Estimated by a model fitted to DFT

| Compound | Space group | Case | Theory | Remark | +2/+1 level below the conduction band minimum [eV] |
|---|---|---|---|---|---|
| 4H-SiC | P63mc | Cl on Si's site next to Sc on Si's site | estimated HSE06 | shallow levels aren't counted | 1.91 |